Estimates, from a fitted model

For each compound: ML-estimated cell parameter c [angstroms]; ML-estimated linear thermal expansion coefficient [10⁻⁶/K]
tetragonal BaEu₂(FeAs)₆ (I4/mmm), 14.5 15.8
rhombohedral RbCe₀.₀₅Ho₀.₉₅S₂ (R3̄m), 27.5 15.0
hexagonal SrN₄ (P6₃/mmc), 9.8 24.0
tetragonal CeSn₂Cu₂ (P4/nmm), 11.0 15.4
rhombohedral Rb₃Cu₃P₂ (R3̄m), 20.8 33.9
hexagonal Al₀.₁₂Si₂.₉₈₄Ti₄.₆₅₁₂Zr₀.₂₄₄₈ (P6₃/mcm), 5.6 10.3
rhombohedral Bi₁.₈Ga₀.₂Te₃Cu₀.₀₅ (R3̄m), 37.8 15.9
tetragonal VP₂IrSe₉ (P4/ncc), 10.3 14.4
rhombohedral Ba₃NiMoO₆ (R3̄c), 12.3 12.7
Fe0.91Pd0.09Se (P4/nmm), 6.7 17.0
tetragonal NdSbSe₂O (P4/nmm), 12.7 14.5
tetragonal YbFeSn (P4/nmm), 5.9 16.7
Tb8CoGa3 (P63mc), 6.8 12.2
trigonal Ni₁.₂₆O₆Sr₀.₉₄Te₀.₇₄ (P312), 6.1 9.3
hexagonal Hg₀.₈₆Ti₀.₁₄ (P6/mmm), 5.1 27.8
CdFe2S4 (I4/m), 6.8 10.0
hexagonal Gd₁₀P₃Ru (P6₃/mmc), 7.4 12.3
hexagonal CoBIr (P6₃/mmc), 4.84 9.5
hexagonal La₃GaFeO₇ (P6₃), 7.3 9.2
CrNiSe1.9Te0.1 (R3m), 15.5 12.7
AgCdNdP2 (P-3m1), 7.2 12.6
LiCaSiO3F (P-62m), 5.3 11.2
K3LuV2Se8 (P-3m1), 10.3 25.2
KScGe (P63mc), 9.4 19.2
tetragonal FeNi₂F₆ (P4₂/mnm), 4.83 10.9
NaGaS2O7 (R-3m), 14.6 16.9
tetragonal LiCoSn₄ (I4/mcm), 9.3 18.9
tetragonal CuGa₀.₈In₀.₂Te₂ (I4̄2d), 12.9 9.6